Machine-learning estimates, not calculations

{"compound": "diamond-cubic Ge", "space_group": "Fd-3m", "system": "interstitial Cu next to interstitial H", "method": "ML-estimated HSE06", "binding energy Eb for neutral defects (positive means attraction) [eV]": 1.52}
{"compound": "alpha-Al2O3", "space_group": "R-3c", "system": "F on O's site next to S on O's site", "method": "ML-estimated HSE06", "remark": "shallow levels aren't counted", "transition level (+/-) above Ev [eV]": 7.26}
{"compound": "2H-AlN", "system": "vanadium interstitial complexed with a substitutional hafnium impurity at the aluminum site", "method": "ML-HSE06", "binding energy Eb for Fermi level at the valence band maximum (positive means attraction) [eV]": -1.48}
{"compound": "Si-I", "system": "Co_i-Bi_Si associate", "method": "ML-estimated HSE06", "binding energy Eb for Bi_Si[+] + Co_i[+] ⇌ (Bi_Si-Co_i)[2+] (positive means attraction) [eV]": -0.42}
{"compound": "wurtzite GaN", "system": "Ti_Ga-In_Ga associate", "method": "ML-predicted HSE06", "binding energy Eb for neutral defects (positive means attraction) [eV]": 0.05}
{"compound": "HfO2", "space_group": "Pca21, orthorhombic", "system": "migration of the ruthenium interstitial, polar orthorhombic, +4 charge state", "method": "ML-estimated r2SCAN", "migration barrier [eV]": 2.78}
{"compound": "monoclinic Ga2O3", "system": "Ga_i-Ga_i associate", "method": "estimated HSE06", "binding energy Eb for Fermi level at the conduction band minimum (positive means attraction) [eV]": 0.69}
{"compound": "h-BN", "system": "Zr_B-C_N associate", "method": "ML-HSE06", "remark": "shallow levels aren't counted", "acceptor level (0/-) above Ev [eV]": 5.08}
{"compound": "tetragonal SrTiO3", "space_group": "I4/mcm", "system": "Mn on Ti's site next to a vacancy of O", "method": "surrogate HSE06", "remark": "shallow levels aren't counted", "donor level (+/0) above Ev [eV]": 2.24}
{"compound": "Si2N2O", "space_group": "Cmc21, orthorhombic", "system": "vacancy-assisted diffusion of substitutional carbon on nitrogen sites, orthorhombic, +2 charge state", "method": "ML-estimated HSE06", "migration barrier [eV]": 3.74}
{"compound": "ZrSiO4", "space_group": "I41/amd", "system": "Fe on Si's site next to interstitial Na", "method": "ML-predicted HSE06", "binding energy Eb for Fe_Si[2-] + Na_i[+] ⇌ (Fe_Si-Na_i)[-] (positive means attraction) [eV]": 1.33}
{"compound": "ordered Hf0.5Zr0.5O2", "space_group": "Pc, monoclinic", "system": "P_O-F_O associate, ordered alloy", "method": "ML-estimated HSE06", "remark": "shallow levels aren't counted", "transition level (2+/0) above Ev [eV]": 2.5}